Machine-learning estimates, not calculations

Q: What does estimated r2SCAN+rVV10 give for a film of PtGe(101) on Ta2Si(112)?
A: The ideal work of separation (W_sep) is 3.52 J/m^2.

Q: What does estimated r2SCAN+rVV10 give for a film of Ir(100) on HoHg(100)?
A: The ideal work of separation (W_sep) is 4.85 J/m^2.

Task: estimate the estimated r2SCAN+rVV10 result for a film of TiW(110) [bcc (110)] on Tl(10-11).
Answer: ideal work of separation (W_sep) 1.96 J/m^2

Q: What does estimated r2SCAN+rVV10 give for the Zn(0001)/GeO2(110) (rutile structure) interface (remark: this method failed a lab check: a work of adhesion's change between two substrates)?
A: The separation work is 0.83 J/m^2.

Task: estimate the estimated r2SCAN+rVV10 result for a film of TaSb2(001) on Sr2SnS4(010) (remark: this method failed a lab check: work of separation).
Answer: ideal work of separation (W_sep) 1.54 J/m^2

Q: What does estimated r2SCAN+rVV10 give for a film of Pt(110) on AgSbF6(110) (remark: this method failed a lab check: work of separation)?
A: The ideal work of separation (W_sep) is 0.96 J/m^2.

Q: What does estimated r2SCAN+rVV10 give for a film of V(100) on PdHg(111)?
A: The ideal work of separation (W_sep) is 3.64 J/m^2.

Q: What does estimated r2SCAN+rVV10 give for a film of BAs(110) on SiC(110) (F-43m)?
A: The ideal work of separation (W_sep) is 2.36 J/m^2.

Q: What does estimated r2SCAN+rVV10 give for a film of HfW2(110) on NiSi2(110)?
A: The ideal work of separation (W_sep) is 4.33 J/m^2.

Q: What does estimated r2SCAN+rVV10 give for Cmcm InPO4(011) on P21/c TaON(100)?
A: The ideal work of separation (W_sep) is 1.44 J/m^2.

Q: What does estimated r2SCAN+rVV10 give for R-3c Al2O3(01-12) on R-3m Ba3V2O8(0001)?
A: The ideal work of separation (W_sep) is 0.8 J/m^2.

Task: estimate the estimated r2SCAN+rVV10 result for a film of Cr2AlC(0001) on Nb3Te(111).
Answer: ideal work of separation (W_sep) 4.05 J/m^2

Task: estimate the estimated r2SCAN+rVV10 result for a film of WB2(10-12) on RbAlF4(100) (remark: this method failed a lab check: work of separation).
Answer: ideal work of separation (W_sep) 0.65 J/m^2

Task: estimate the estimated r2SCAN+rVV10 result for a film of Cu(111) on TiB2(0001).
Answer: ideal work of separation (W_sep) 4.5 J/m^2

Task: estimate the estimated r2SCAN+rVV10 result for a film of Pt(111) on K2SiF6(111) (remark: this method failed a lab check: work of separation).
Answer: ideal work of separation (W_sep) 0.37 J/m^2

Task: estimate the estimated r2SCAN+rVV10 result for a film of RuS2(100) on Cs2Se3(010).
Answer: ideal work of separation (W_sep) 0.56 J/m^2